Approximate values from a learned model for possibly hypothetical materials (not simulated directly):

When As8AuP3 (R-3) is calculated with ML-DFT-r2SCAN, the cohesive energy is 2.95 eV/atom.